Estimates for ideal, clean interfaces

C2/m BaBiO3(10-1) on P42/mnm FeGa3(101) was studied in ML-predicted r²SCAN+rVV10, where its work of separation equals 2.43 J/m².
Within ML-predicted r²SCAN+rVV10, Fm-3m NbN(100) on R-3m CuGaO2(01-12) (remark: this method failed a lab check: work of separation) is found to have a work of separation of 1.85 J/m².
P6/mmm YB2(10-11) on P63/mmc Hf(10-11) was studied in ML-predicted r²SCAN+rVV10, where its work of separation equals 3.13 J/m².
an orthorhombic chromium monoboride (010)/hexagonal AuSn (10-11) junction was studied in ML-predicted r²SCAN+rVV10, where its work of separation equals 3.01 J/m².
an α2-Ti3Al (10-10)/hcp erbium (10-11) junction was studied in ML-predicted r²SCAN+rVV10, where its work of separation equals 2.98 J/m².
Pnnm RuSb2(010) on P-31m BaSb2O6(11-20) was studied in ML-predicted r²SCAN+rVV10, where its work of separation equals 1.19 J/m².
Within ML-predicted r²SCAN+rVV10, a cubic barium oxide (100)/cubic ScPdSb (100) junction is found to have a work of separation of 0.92 J/m².
strontium (111) bonded to dinickel boride (101) was studied in ML-predicted r²SCAN+rVV10 (remark: this method has passed no lab check, and failed one on pairs that react), where its work of separation equals 2.66 J/m².